Predictions of a model fitted to DFT.

We ran ML-HSE06 with spin–orbit coupling on the interface of ZnSe0.0625S0.9375 with Al0.4375Ga0.5625As0.8125Sb0.1875, (110) orientation, at the in-plane lattice constant of Zn0.5Mg0.5S (remark: this method failed a lab check) and found that its conduction band discontinuity ΔE_c (positive if higher in the second layer) is -0.06 eV. When a-Y0.6Al0.4O1.5/InGaP2 is calculated with ML-r2SCAN with hybrid band edges (remark: a learned potential made the glass; this method failed a lab check), the conduction band offset (CBO, the insulator relative to the semiconductor) is 1.97 eV. When Ge2As2S7 in Pna21 is calculated with ML-r²SCAN, the predicted energy gap is 2.60 eV. When the cubic BaZrO3(100)/cubic MgTe2(110) interface is calculated with ML-r2SCAN+rVV10 (remark: this method failed a lab check), the ideal work of separation is 0.70 J/m^2. We ran ML-r²SCAN on 4H-SiC(0001) covered by YAs and found that its areal energy density of the interface is 2.14 J/m^2. We ran ML-r2SCAN+U and HSE06 on PdZrF6 in R-3 and found that its static dielectric constant is 6.07. We ran ML-r2SCAN+rVV10 on the actinium(III) bromide(11-20) surface in R3m and found that its surface energy is 0.27 J/m^2. When C15H11FN2O3Se in P-1 is calculated with ML-r2SCAN+rVV10, the effective mass of electrons is 6.9 mₑ.